Estimated by a model fitted to DFT

1. c-In2O3, pair made of an arsenic-on-oxygen substitution and a titanium-on-indium substitution: estimated HSE06 binding energy of the complex for (As_O-Ti_In)^{×} from As_O′ + Ti_In^{•} (positive if bound) 0.81 eV
2. alpha-quartz SiO2, pair made of a cadmium-on-silicon substitution and a phosphorus-on-silicon substitution: ML-estimated HSE06 binding energy of the complex for (Cd_Si-P_Si)′ from Cd_Si′′ + P_Si^{•} (positive if bound) 2.48 eV
3. monoclinic ZrO2 (space group P21/c), In on Zr's site next to Te on O's site: ML-predicted HSE06 binding energy of the complex for (In_Zr-Te_O)^{•} from In_Zr′ + Te_O^{••} (positive if bound) 1.12 eV
4. zinc oxide (ZnO), pair made of the zinc vacancy and a fluorine interstitial defect: ML-HSE06 binding energy of the complex for (V_Zn-F_i)^{×} from V_Zn^{×} + F_i^{×} (positive if bound) 2.05 eV